Surrogate-model predictions

h-BN (P63/mmc), vacancy of B next to interstitial vanadium (V, which isn't a vacancy) by ML-HSE06 → binding energy (neutral defects, positive means attraction) 8.6 eV
α-quartz germanium dioxide (P3_121, no. 152), Na–S defect pair (Na_Ge–S_O) by ML-predicted HSE06 → binding energy (neutral defects, positive means attraction) 3.88 eV
rutile SnO2 (P42/mnm), N on O's site next to P on O's site by estimated HSE06 → binding energy (neutral defects, positive means attraction) 1.14 eV
β-gallium oxide (C2/m, no. 12), La–Fe defect pair (La_Ga–Fe_i) by ML-predicted HSE06 → binding energy (La_Ga^{0} + Fe_i^{0} -> (La_Ga-Fe_i)^{0}, positive means attraction) 0.16 eV
wurtzite gallium nitride, Cl–F defect pair (Cl_i–F_i) by estimated HSE06 → binding energy (Cl_i^{1+} + F_i^{0} -> (Cl_i-F_i)^{1+}, positive means attraction) 1.06 eV
monoclinic hafnium oxide (P2_1/c, no. 14), F–Nb defect pair (F_O–Nb_Hf) by estimated HSE06 → binding energy (F_O^{1+} + Nb_Hf^{1-} -> (F_O-Nb_Hf)^{0}, positive means attraction) 0.44 eV
alpha-Al2O3 (R-3c), Sn on Al's site next to Ta on Al's site by ML-HSE06 → binding energy (Sn_Al^{1-} + Ta_Al^{1-} -> (Sn_Al-Ta_Al)^{2-}, positive means attraction) 0.93 eV
zinc-blende ZnSe (F-43m), I on Se's site next to interstitial Ni by ML-predicted HSE06 → binding energy (Fermi energy at mid-gap, positive means attraction) 0.09 eV
quartz (silica) (P3_221, no. 154), B–Sr defect pair (B_Si–Sr_Si) by surrogate HSE06 → binding energy (Fermi energy at the valence band edge, positive means attraction) 1.62 eV
baddeleyite (zirconia), P–Sc defect pair (P_O–Sc_Zr) by estimated HSE06 → binding energy (neutral defects, positive means attraction) 2.62 eV
diamond-cubic germanium, N–Ti defect pair (N_Ge–Ti_Ge) by ML-HSE06 → binding energy (N_Ge^{1+} + Ti_Ge^{0} -> (N_Ge-Ti_Ge)^{1+}, positive means attraction) 0.77 eV
rhombohedral lanthanum aluminate, Ca–C defect pair (Ca_Al–C_i) by estimated HSE06 → binding energy (Fermi energy at mid-gap, positive means attraction) 0.57 eV
C (Fd-3m), O on C's site next to interstitial Co by estimated HSE06 → binding energy (Fermi energy at the conduction band edge, positive means attraction) 4.36 eV
HfZrO4 (Pc), Ga on Hf's site next to In on Zr's site, an ordered alloy by ML-estimated HSE06 → binding energy (neutral defects, positive means attraction) 0.81 eV
HfSiO4 (I41/amd), Fe on Si's site next to Ge on Hf's site by ML-predicted HSE06 → binding energy (Fe_Si^{1-} + Ge_Hf^{0} -> (Fe_Si-Ge_Hf)^{1-}, positive means attraction) 0.51 eV
4H-silicon carbide, Ni interstitial paired with a vanadium interstitial by estimated HSE06 → binding energy (Fermi energy at the valence band edge, positive means attraction) -0.65 eV
diamond cubic silicon, Cr–Mn defect pair (Cr_i–Mn_i) by ML-estimated HSE06 → binding energy (Cr_i^{1+} + Mn_i^{0} -> (Cr_i-Mn_i)^{1+}, positive means attraction) 0.94 eV
2H-WSe2 (P63/mmc), Ge on W's site next to P on Se's site by ML-HSE06 → binding energy (Ge_W^{2-} + P_Se^{1-} -> (Ge_W-P_Se)^{3-}, positive means attraction) -0.99 eV
zinc-blende Si0.5Ge0.5, P–Mn defect pair (P_Si–Mn_i), chemically ordered alloy by ML-HSE06 → binding energy (P_Si^{1+} + Mn_i^{1+} -> (P_Si-Mn_i)^{2+}, positive means attraction) -0.2 eV
wurtzite ZnO (P63mc), interstitial H next to interstitial Mn by surrogate HSE06 → binding energy (H_i^{1+} + Mn_i^{0} -> (H_i-Mn_i)^{1+}, positive means attraction) 0.38 eV
tetragonal SrTiO3 (I4/mcm), C on Ti's site next to interstitial F by surrogate HSE06 → binding energy (C_Ti^{1+} + F_i^{1+} -> (C_Ti-F_i)^{2+}, positive means attraction) 0.71 eV
β-silicon nitride, B–C defect pair (B_Si–C_Si) by surrogate HSE06 → binding energy (Fermi energy at the conduction band edge, positive means attraction) -1.35 eV
MgO (Fm-3m), Ge on Mg's site next to interstitial Cr by ML-HSE06 → binding energy (Fermi energy at the valence band edge, positive means attraction) -2.02 eV
wurtzite AlN (P63mc), Ge on Al's site next to Sn on Al's site by ML-HSE06 → binding energy (Ge_Al^{1+} + Sn_Al^{1-} -> (Ge_Al-Sn_Al)^{0}, positive means attraction) 0.68 eV
romarchite (tin monoxide), Ag–C defect pair (Ag_Sn–C_O) by estimated HSE06 → binding energy (Ag_Sn^{1-} + C_O^{4+} -> (Ag_Sn-C_O)^{3+}, positive means attraction) 1.89 eV
cubic gallium phosphide, C–Ta defect pair (C_Ga–Ta_Ga) by estimated HSE06 → binding energy (Fermi energy at the conduction band edge, positive means attraction) 0.65 eV
CuAu-I ordered InGaAs2 (P-4m2), Ca on In's site next to interstitial O, an ordered alloy by estimated HSE06 → binding energy (Ca_In^{1-} + O_i^{0} -> (Ca_In-O_i)^{1-}, positive means attraction) 0.3 eV
calcium fluoride (Fm-3m, no. 225), Li–N defect pair (Li_Ca–N_i) by ML-predicted HSE06 → binding energy (Fermi energy at the conduction band edge, positive means attraction) -0.21 eV
2H-molybdenum disulfide (P6_3/mmc, no. 194), Ti–Na defect pair (Ti_Mo–Na_i) by ML-predicted HSE06 → binding energy (Ti_Mo^{2-} + Na_i^{1+} -> (Ti_Mo-Na_i)^{1-}, positive means attraction) 0.88 eV
A-type lanthanum oxide, Cl–Ti defect pair (Cl_O–Ti_La) by estimated HSE06 → binding energy (Cl_O^{1+} + Ti_La^{1-} -> (Cl_O-Ti_La)^{0}, positive means attraction) 0.89 eV
zinc-blende GaAs (F-43m), W on Ga's site next to a vacancy of Ga by ML-estimated HSE06 → binding energy (Fermi energy at the conduction band edge, positive means attraction) 0.68 eV
zinc-blende gallium antimonide, Be–La defect pair (Be_Ga–La_Ga) by estimated HSE06 → binding energy (neutral defects, positive means attraction) 0.19 eV